Every entry in this file is a machine-learned estimate of what the listed functional would return, not a calculated or measured result. Some random noise has been added.

Property: interfacial segregation energy (energy at the preferred interface site, taking the semiconductor interior as zero); system: Ca2In (relaxed from COD 7222694) on Ge(110) with silicon occupying one Ge site at the interface (remark: an idealized interface); ML-DFT-r2SCAN value: 0.2 eV.
With the ML-DFT-r2SCAN functional, the dopant segregation energy for the As_Si substitutional defect at the interface between Ni4B3 and Si(100) (remark: an idealized interface) works out to -0.7 eV.
The short answer is that the ML-DFT-r2SCAN minimum segregation energy (interface minus semiconductor interior, at the most favourable site) for an interstitial palladium atom sitting between the ErGa3 (relaxed from COD 1525486) film and the Ge(100) surface (remark: an idealized interface) is -2.53 eV.
Note on an interstitial tantalum atom at the interface of Y on Ge(111) (remark: an idealized interface): bulk-to-interface segregation energy with ML-DFT-r2SCAN is about -2.4 eV.
The bulk-to-interface segregation energy obtained with ML-DFT-r2SCAN for an interface between YB2 and Si(111) containing interstitial zirconium (remark: an idealized interface) is -1.0 eV.
As for substitutional aluminum located at the Si(100)/YIr boundary (remark: an idealized interface), the segregation energy (dopant energy at the best interface site minus that inside the semiconductor) with ML-DFT-r2SCAN comes out at -1.5 eV.
For a single zinc atom replacing Si sitting between the ReSi film and the Si(111) surface (remark: an idealized interface), the interface segregation energy (lowest-energy interface site minus semiconductor bulk site) at the ML-DFT-r2SCAN level of theory is -1.2 eV.
Checked the ML-DFT-r2SCAN interfacial segregation energy (energy at the preferred interface site, taking the semiconductor interior as zero) for the Er5Si3 (Mn5Si3 type)/Si(111) interface with an extra sodium atom between lattice sites (remark: an idealized interface) and got -2.20 eV.
